{"formula": "Co₁₂Y₂LaSi₃", "sg": "P4/mmm", "xc": "ML-r2SCAN", "total magnetic moment per atom [μ_B/atom]": 0.765}
{"formula": "Cu₆O", "sg": "P3̄1m", "xc": "ML-r2SCAN", "largest phonon band gap [cm⁻¹]": 120}